Estimates for ideal, clean interfaces

formula	theory	remark	result
P63/mmc Ti2InN(0001) on P4/nmm LaOF(101)	ML-predicted r²SCAN+rVV10	this method failed a lab check: work of separation	work of separation per unit area 1.58 J m⁻²
rhombohedral BaNiF6(10-10)/monoclinic InTaO4(010) junction	ML-predicted r²SCAN+rVV10	-	work of separation per unit area 0.63 J m⁻²
cubic TaC(100)/orthorhombic ZrGe2(021) junction	ML-predicted r²SCAN+rVV10	-	work of separation per unit area 1.47 J m⁻²
cubic MgPd(100)/half-Heusler TmNiSb(100) junction	ML-predicted r²SCAN+rVV10	this method failed a lab check: work of separation	work of separation per unit area 2.62 J m⁻²
cubic Nb3Pt(110)/CsCl-type ErMg(100) junction	ML-predicted r²SCAN+rVV10	-	work of separation per unit area 3.71 J m⁻²
tetragonal Mo3B2(100)/cubic CoSi(100) junction	ML-predicted r²SCAN+rVV10	-	work of separation per unit area 4.4 J m⁻²
cubic LaNi2(110)/cuprite Cu2O(110) junction	ML-predicted r²SCAN+rVV10	this method failed a lab check: work of separation	work of separation per unit area 3.26 J m⁻²
tetragonal AgAlS2(101)/monoclinic Ga2O3(100) junction	ML-predicted r²SCAN+rVV10	-	work of separation per unit area 0.78 J m⁻²
body-centered cubic V(100)/cubic ZrC(100) junction	ML-predicted r²SCAN+rVV10	-	work of separation per unit area 3.45 J m⁻²
orthorhombic ScSi(001)/tetragonal MgH2(100) junction	ML-predicted r²SCAN+rVV10	this method failed a lab check: work of separation	work of separation per unit area 1.13 J m⁻²
face-centered cubic Al(111)/hexagonal NbSi2(10-10) junction	ML-predicted r²SCAN+rVV10	-	work of separation per unit area 2.7 J m⁻²
Ti-terminated Ti2GaC(0001) (211 MAX structure) with an Os(0001) overlayer	ML-predicted r²SCAN+rVV10	this method has passed no lab check, and failed one on pairs that react	interface separation energy 5.77 J m⁻²
cubic perovskite RbCaF3(110)/cubic BaS(100) junction	ML-predicted r²SCAN+rVV10	-	work of separation per unit area 0.49 J m⁻²
TaN-terminated TaN(0001) (ε-TaN structure) with a Ta(110) overlayer	ML-predicted r²SCAN+rVV10	this method has passed no lab check, and failed one on pairs that react	interface separation energy 4.36 J m⁻²
cubic ScPt(110)/cubic CoSi2(110) junction	ML-predicted r²SCAN+rVV10	-	work of separation per unit area 2.99 J m⁻²
α-Tl(10-11)/cubic BeSe(111)A junction	ML-predicted r²SCAN+rVV10	this method failed a lab check: work of separation	work of separation per unit area 0.54 J m⁻²
hexagonal Ti(10-10)/Cu3Au-type HfIr3(100) junction	ML-predicted r²SCAN+rVV10	-	work of separation per unit area 6.53 J m⁻²
anti-ThCr2Si2-type Gd2BiO2(001)/cubic ZnFe2O4(100) junction	ML-predicted r²SCAN+rVV10	this method failed a lab check: work of separation	work of separation per unit area 3.38 J m⁻²
cubic V3Ge(111)/cubic TiW(111) [bcc (111)] junction	ML-predicted r²SCAN+rVV10	-	work of separation per unit area 4.97 J m⁻²
cubic LaRh2(100)/kesterite-type Cu2ZnGeTe4(001) junction	ML-predicted r²SCAN+rVV10	this method failed a lab check: work of separation	work of separation per unit area 2.44 J m⁻²
hexagonal Ru2B3(10-12)/rhombohedral NaTmS2(0001) junction	ML-predicted r²SCAN+rVV10	this method failed a lab check: work of separation	work of separation per unit area 1.18 J m⁻²
SiC(110) (F-43m)/cubic Xe(111) junction	ML-predicted r²SCAN+rVV10	-	work of separation per unit area 0.25 J m⁻²
orthorhombic CaTiO3(010)/tetragonal AgAuF4(100) junction	ML-predicted r²SCAN+rVV10	-	work of separation per unit area 1.09 J m⁻²
TiSi2(001) (Cmcm)/face-centered cubic Pb(100) junction	ML-predicted r²SCAN+rVV10	-	work of separation per unit area 1.24 J m⁻²
tetragonal Ta2B(101)/tetragonal ScVO4(101) junction	ML-predicted r²SCAN+rVV10	this method failed a lab check: work of separation	work of separation per unit area 2.56 J m⁻²
fluorite-type RaF2(111)/cubic ZnTe(111)A junction	ML-predicted r²SCAN+rVV10	-	work of separation per unit area 0.79 J m⁻²
γ-Ni(111)/chalcopyrite CuAlTe2(001) junction	ML-predicted r²SCAN+rVV10	this method failed a lab check: work of separation	work of separation per unit area 1.96 J m⁻²
orthorhombic Ti3B4(001)/rhombohedral AlF3(11-20) junction	ML-predicted r²SCAN+rVV10	this method failed a lab check: work of separation	work of separation per unit area 1.11 J m⁻²
antifluorite Ir2P(110)/rhombohedral TiNb3O6(10-11) junction	ML-predicted r²SCAN+rVV10	this method failed a lab check: work of separation	work of separation per unit area 1.37 J m⁻²
Fm-3m MgO(100) on Pnma CaZrO3(100)	ML-predicted r²SCAN+rVV10	-	work of separation per unit area 0.76 J m⁻²
cubic LaMg(100)/monoclinic Cu6Sn5(001) junction	ML-predicted r²SCAN+rVV10	-	work of separation per unit area 2.43 J m⁻²
hexagonal Co(0001)/bct In(101) junction	ML-predicted r²SCAN+rVV10	-	work of separation per unit area 2.4 J m⁻²